Output of a DFT surrogate for real and hypothetical materials (not simulated directly):

When the Ba<sub>x</sub>Ca<sub>1−x</sub>HfO<sub>3</sub> (x = 0.5)/LaAl<sub>x</sub>Sc<sub>1−x</sub>O<sub>3</sub> (x = 0.5) interface grown on SrTiO<sub>3</sub>(001) is calculated with an ML model of a dielectric-dependent hybrid + SOC (remark: this method failed a lab check), the electron barrier from the first layer into the second is 0.84 eV.